Estimated by a model fitted to DFT

{"formula": "monoclinic HfO2", "sg": "P21/c", "case": "Li on Hf's site next to a vacancy of O", "xc": "ML-estimated HSE06", "binding energy (attraction positive) for Li_Hf(-3) + v_O(+2) → Li_Hf–v_O(-1) [eV]": 2.6}